# Values estimated by a neural network for possibly hypothetical materials (not calculations)

ML-r2SCAN gives YAg/ZnO (0001) an interface energy of -5.09 J/m².